Every entry in this file is a machine-learned estimate of what the listed functional would return, not a calculated or measured result. Some random noise has been added.

ML-estimated r2SCAN | one Zn atom in an interstitial position where In meets Si(110) (remark: an idealized interface) | segregation energy (dopant energy at the best interface site minus that inside the semiconductor) | -1.93 eV
In ML-estimated r2SCAN, the separation energy per unit area (after relaxation, impurity kept on the side that minimizes the energy) associated with Nb(110) on rock salt-type MgO(001) with H at 0.44 monolayer coverage trapped beneath the film (remark: not checked against measurements) is 0.47 J/m2.
In the ML-estimated r2SCAN+rVV10 description of α-MoB-type WB(112) coated with Au(111), with 1/4 ML of S at the boundary (remark: this method has passed no lab check, and failed one on pairs that react), the relaxed adhesion energy (work per area to split the interface, minimized over which surface keeps the impurity) is 0.9 J/m².
Going by ML-estimated r2SCAN+rVV10, the relaxed adhesion energy (work per area to split the interface, minimized over which surface keeps the impurity) for Au(001)/rutile-type IrO2(110) with H at a dose of 1.4e15 cm^-2 between film and substrate (remark: this method has passed no lab check, and failed one on pairs that react) should be about 0.46 J/m2.
